Rough figures, taken from calculations and perturbed at random

HfZrO4 (Pc), V_Zr-H_i complex, an ordered alloy; approximate HSE06 (remark: the host may rearrange around v_Zr–H_i(0); v_Zr(0) can rearrange into a lower defect; the host may rearrange around v_Zr(0); v_Zr can rearrange into a lower defect); E_B (neutral): 5.47 eV
wurtzite GaN (P63mc), interstitial fluorine beside a vacant gallium site; approximate HSE06 (remark: v_Ga–F_i can rearrange into a lower defect; F_i can rearrange into a lower defect); binding energy (positive if they attract) (v_Ga(0) + F_i(-1) → v_Ga–F_i(-1)): 1.74 eV
monoclinic HfO2, Nb on the Hf sublattice in the first coordination shell of C on the O sublattice; approximate HSE06; reaction energy gain for C_O(+3) + Nb_Hf(+1) → C_O–Nb_Hf(+4): -0.32 eV
monoclinic ZrO2, nearest-neighbour configuration of one H atom in an interstitial position and an empty Zr lattice site; approximate HSE06 (remark: the host may rearrange around v_Zr–H_i(0); the host may rearrange around v_Zr(0); v_Zr can rearrange into a lower defect); binding energy of the neutral pair: 4.63 eV